Machine-learning estimates, not calculations

{"formula": "Fm-3m CaO(100) on I41/amd ScVO4(101)", "xc": "surrogate r²SCAN+rVV10", "ideal work of separation (W_sep) [J m-2]": 1.2}
{"formula": "palladium (001)/polar orthorhombic hafnia-type hafnium oxide (100) interface", "xc": "surrogate r²SCAN+rVV10", "remark": "this method failed a lab check: a work of adhesion's change between two substrates", "separation work [J m-2]": 1.4}
{"formula": "Fm-3m TiC(100) on Pm-3m CsBr(110)", "xc": "surrogate r²SCAN+rVV10", "remark": "this method failed a lab check: work of separation", "ideal work of separation (W_sep) [J m-2]": 0.3}
{"formula": "monoclinic Pd5B2 (100)/trigonal tantalum hemicarbide (10-10) stack", "xc": "surrogate r²SCAN+rVV10", "ideal work of separation (W_sep) [J m-2]": 4.9}
{"formula": "CdI2-type palladium ditelluride (0001)/antifluorite sodium oxide (111) stack", "xc": "surrogate r²SCAN+rVV10", "remark": "this method failed a lab check: work of separation", "ideal work of separation (W_sep) [J m-2]": 0.5}
{"formula": "rhombohedral trinickel diselenide (10-11)/tetragonal TaRu (110) stack", "xc": "surrogate r²SCAN+rVV10", "ideal work of separation (W_sep) [J m-2]": 2.9}
{"formula": "orthorhombic iridium monosilicide (011)/rhombohedral RbHoS2 (0001) stack", "xc": "surrogate r²SCAN+rVV10", "remark": "this method failed a lab check: work of separation", "ideal work of separation (W_sep) [J m-2]": 0.3}
{"formula": "Cmc21 K2Se3(110) on Fm-3m PbS(111)", "xc": "surrogate r²SCAN+rVV10", "ideal work of separation (W_sep) [J m-2]": 0.5}
{"formula": "hexagonal niobium nitride (10-10)/orthorhombic dinickel silicide (101) stack", "xc": "surrogate r²SCAN+rVV10", "ideal work of separation (W_sep) [J m-2]": 2.2}
{"formula": "rutile-type iridium oxide (100)/orthorhombic AlGaN2 (110) [wurtzite (10-10)] stack", "xc": "surrogate r²SCAN+rVV10", "remark": "this method failed a lab check: work of separation", "ideal work of separation (W_sep) [J m-2]": 1.8}
{"formula": "cubic TmAu (110)/B1 sodium hydride (100) stack", "xc": "surrogate r²SCAN+rVV10", "remark": "this method failed a lab check: work of separation", "ideal work of separation (W_sep) [J m-2]": 0.8}
{"formula": "orthorhombic SrSi6N8 (100)/trigonal cadmium metaarsenate (10-10) stack", "xc": "surrogate r²SCAN+rVV10", "ideal work of separation (W_sep) [J m-2]": 3.1}
{"formula": "face-centered cubic rhodium (100)/inverse perovskite Ti3AlN (100) stack", "xc": "surrogate r²SCAN+rVV10", "ideal work of separation (W_sep) [J m-2]": 5.2}
{"formula": "Fm-3m LaSe(100) on P4/nmm TmOI(001)", "xc": "surrogate r²SCAN+rVV10", "remark": "this method failed a lab check: work of separation", "ideal work of separation (W_sep) [J m-2]": 0.7}
{"formula": "hexagonal vanadium aluminum carbide (0001)/D0a Cu3Al (100) stack", "xc": "surrogate r²SCAN+rVV10", "ideal work of separation (W_sep) [J m-2]": 4.2}
{"formula": "Im-3m W(110) on P4/nmm PrSF(001)", "xc": "surrogate r²SCAN+rVV10", "remark": "this method failed a lab check: work of separation", "ideal work of separation (W_sep) [J m-2]": 1.9}